Crystal  Symmetry  Functional  Static dielectric constant ε0
TlGaBr₄  F-43m  ML-r2SCAN and r2SCAN+rVV10  8.6